Formula & Symmetry & Case & Theory & Remark & Result \\
\hline
Si & Fd-3m & interstitial Cu, in the growth that favours it most & ML-r²SCAN with HSE06 band edges & further charges may be stable & defect formation energy with EF halfway between the VBM and CBM 1.44 eV \\
triclinic Cu5InTe4 & P-1 & - & ML-r²SCAN+rVV10 & - & estimated electronic band gap 0.00 eV \\
bilayer TiSnTe & - & - & ML-r²SCAN+rVV10 & this method failed a lab check & interfacial work of separation 0.442 J/m^2 \\
TiN(001) on SrO-ended SrTiO3(001) & - & - & ML-r²SCAN+rVV10 with HSE06 band edges & - & φBn 0.08 eV \\
triclinic NaPrW2Se8 & P-1 & - & ML-hybrid DFT (HSE06) & 4f levels left out & estimated electronic band gap 1.32 eV \\
CdTe(110)–V2AlC interface & - & - & ML-DFT (r2SCAN) & - & interface energy E_int 0.87 J/m^2 \\
In0.125Ga0.875Sb–In0.25Al0.625Ga0.125As0.375Sb0.625 heterointerface (substrate: CdSe(001)) & - & - & ML-HSE06 + spin-orbit coupling & this method failed a lab check & CBO (In0.25Al0.625Ga0.125As0.375Sb0.625 − In0.125Ga0.875Sb) 0.26 eV \\
tetragonal Li4MnFe2F11 & P42_12 & - & ML-hybrid DFT (HSE06) & - & estimated electronic band gap 3.51 eV \\